ML-HSE06 + spin-orbit coupling predicts that In0.0625Al0.5625Ga0.375As/In0.375Al0.625As0.75P0.25 on GaAs(001) (remark: this method failed a lab check) has an electron barrier from the first layer into the second of -0.15 eV.

ML-r²SCAN+rVV10 gives GdLaO2Br2 (P4mm) an electron effective mass of 8.3 electron masses.

ML-RPBE predicts that a (111) slab of Be2PtCo (Fm-3m) has an adsorption energy of C by RPBE of 2.22 eV.

ML-r²SCAN+rVV10 gives ZrO2-SiO2-HfO2 glass (molar ratio 47:33:20) (remark: a learned potential made the glass) a formation energy of -3.42 eV/atom.

ML-r2SCAN meta-GGA gives amorphous Ga32Ge68 (remark: a learned potential made the glass) a static dielectric constant of 20.7.

ML-r2SCAN meta-GGA predicts that a (113) slab of Ga2Ru9Zn (P4/mmm) has a work function of 4.80 eV.

ML-DFT (PBEsol) gives Cr7CuP8W8 (Immm) a phonon-limited resistivity at 300 K of 99 μΩ cm.

ML-r2SCAN meta-GGA predicts that amorphous SiO2/HfO2 with a mixed-oxide dipole layer (75% Na, 25% Te) (remark: a learned potential made the glass; this method failed a lab check; the HfO2 is largely crystalline) has a threshold shift of -1.372 V.

ML-r²SCAN+rVV10 predicts that Y2O3-TiO2 glass (molar ratio 83.5:16.5) (remark: a learned potential made the glass) has a density of 5.03 g/cm³.

ML-r²SCAN with HSE06's shift predicts that Si42Te35As23 glass (remark: a learned potential made the glass; this method failed a lab check) has a predicted Tauc gap of 1.03 eV.

ML-HSE06 hybrid DFT gives K5Pr4Ge4O16F (I-4) (remark: 4f levels left out) a predicted band gap of 5.80 eV.

ML-r2SCAN meta-GGA predicts that a (011) slab of CoReNb (Imma) has a work function of 3.85 eV.